Machine-learning estimates, not calculations

Compound	Functional	Interface separation energy [J m-2]
cubic YPd3 (111)/α-Pt2Si (112) junction	ML-predicted r²SCAN+rVV10	3.1